Machine-learning estimates, not calculations

crystal  method  remark  work per unit area to separate the interface into two free surfaces [J/m2]
cubic ZrRu(110)/rhombohedral PdCoO2(0001) junction  ML-predicted r2SCAN+rVV10  -  5.28
Pm-3m VIr3(111) on Fm-3m Na2O(110)  ML-predicted r2SCAN+rVV10  this method failed a lab check: work of separation  1.59